Estimated by a model fitted to DFT

- oP10-CrB4(001)/cubic YH2(111): ML-r2SCAN+rVV10 work of separation per unit area 2.42 J/m²
- Pm-3m LiTl(111) on R-3m RbNdSe2(0001): ML-r2SCAN+rVV10 (remark: this method failed a lab check: work of separation) work of separation per unit area 0.42 J/m²